{"formula": "YHf5Zr10O29Cl", "sg": "P1", "case": "temperature: 300", "xc": "ML-r2SCAN", "isotopically pure average lattice thermal conductivity at room temperature (r2SCAN, BTE) [W/m·K]": 4.4}